These calculated values have been blurred a little, so none is exact

[approximate HSE06] 4H-SiC in P63mc, first-neighbour pair formed by substitutional P on the C site and one Cl atom in place of a host C atom: charge transition level (0/-1) below the conduction band minimum = 0.73 eV